Task: estimate the ML-hybrid DFT (HSE06) result for the BaTe (110) surface (space group Fm-3m, no. 225) (from the bulk band edges).
Answer: IP 4.78 eV

Q: What does ML-HSE06 on a learned potential's paths give for Zn vacancy hopping in zinc metaborate (ZnB2O4) (space group Fd-3m) (ion charge: 2, path: the easiest)?
A: The E<sub>mig</sub> is 0.67 eV.

Q: What does an ML model of the study of a defect (r2SCAN, against HSE06's band edges, with one trapped carrier's self-interaction removed) give for Ba vacancy in BaEr2S4 (space group Pnma) (remark: further charges may be stable)?
A: The defect formation enthalpy at mid-gap E<sub>F</sub> under the growth conditions most favourable to the defect is 0.65 eV.

Q: What does ML-DFT (PBEsol) give for the neutral zinc vacancy in MgZnSi (space group Pnma, no. 62) (Zn-rich)?
A: The defect formation energy is 0.54 eV.

Task: estimate the ML-hybrid DFT (HSE06) result for a nitrogen dopant on an oxygen site in Zn<sub>2</sub>SnO<sub>4</sub> (space group Cmmm, no. 65) (remark: further charges may be stable).
Answer: acceptor level (0/-) above E<sub>v</sub> 1.13 eV

Task: estimate the ML-r2SCAN+rVV10 result for Si5W4Al (space group C2/m).
Answer: predicted bandgap 0.00 eV

Task: estimate the ML-r2SCAN with HSE06 band edges result for N on O's site in Ga3AlO6 (space group P-1) (in the growth that favours it most) (remark: further charges may be stable).
Answer: defect formation energy E^f for a mid-gap Fermi level 2.48 eV

Task: estimate the ML-hybrid DFT (HSE06) result for the ScF<sub>3</sub> (112) surface (space group P-4, no. 81) (from the bulk band edges).
Answer: IP 12.06 eV

Task: estimate the ML-DFT (r2SCAN) result for Ti-doped SiO<sub>2</sub> glass (21 cation % Ti) (remark: a learned potential made the glass).
Answer: formation energy -2.94 eV/atom

Task: estimate the ML-DFT (r2SCAN) result for Bi<sub>12</sub>RuO<sub>20</sub> (space group I23, no. 197).
Answer: predicted bandgap 0.82 eV

Q: What does ML-r2SCAN+rVV10 give for C<sub>6</sub>H<sub>8</sub>CaN<sub>2</sub>O<sub>8</sub>S<sub>2</sub> (space group P-1, no. 2)?
A: The conduction-band effective mass is 9.4 m₀.

Q: What does ML-r2SCAN with HSE06 band edges give for a cerium dopant on a strontium site in Sr<sub>3</sub>WN<sub>4</sub> (space group Pmn2<sub>1</sub>, no. 31) (under the most favorable growth conditions for the defect) (remark: further charges may be stable)?
A: The defect formation energy E^f for a mid-gap Fermi level is 0.46 eV.